Surrogate-model predictions

The 1NN complex of Na at a site normally held by Hf with one C atom in place of a host O atom in monoclinic HfO2 was studied in surrogate HSE06 (remark: shallow levels aren't counted), where its transition level above valence band (+5/+3) equals 1.18 eV.
Within ML-predicted DFT-HSE06, a complex of substitutional vanadium on the silicon site and substitutional tin on the silicon site in 4H-SiC (P63mc) (remark: shallow levels aren't counted) is found to have a donor level (1+/0) above Ev of 1.11 eV.
Within estimated HSE06, an extra, interstitial F atom beside C at a N site in alpha-GaN (remark: shallow levels aren't counted) is found to have a transition level for +2/0 relative to the VBM of 0.92 eV.
A Se atom occupying a Si site paired with a Mn_i interstitial in diamond cubic Si was studied in estimated HSE06, where its pair binding energy at total charge 0 equals 1.05 eV.